Approximate values: calculated results with some random noise added.

For the binding energy (positive if they attract) (Ge_Al(-3) + Y_Al(0) → Ge_Al–Y_Al(-3)) for an yttrium substitutional on aluminum paired with a germanium substitutional on aluminum in α-Al2O3 (remark: Ge_Al–Y_Al(-3) may not be converged; some electrons of Ge_Al–Y_Al(-3) may be the host's own; some electrons of Ge_Al(-3) may be the host's own), the approximate PBE0 value is about 1.0 eV.
For the binding energy (positive if they attract) (Se_Si(+1) + Ni_i(0) → Se_Si–Ni_i(+1)) for interstitial nickel paired with substitutional selenium in Si, the approximate HSE06 value is 0.14 eV.
Estimated binding energy (positive if they attract) (v_N(+2) + v_Si(0) → v_N–v_Si(+2)) for a silicon vacancy defect paired with a nitrogen vacancy defect in beta-Si3N4 (remark: v_Si can rearrange into a lower defect) (approximate HSE06): about 4.0 eV.
Question: For interstitial sodium paired with a tin substitutional on silicon in alpha-quartz SiO2, what is the binding energy (positive if they attract) (Sn_Si(-1) + Na_i(+1) → Sn_Si–Na_i(0)) in approximate PBE0? Answer: 1.1 eV.
